Task: estimate the ML-PBEsol result for the (10-1) surface of Ca2Zn2Al (C2/m).
Answer: work function φ 2.95 eV

Q: What does ML-r²SCAN+rVV10 give for the (10-11) facet of Au2W (#191)?
A: The work function φ is 5.08 eV.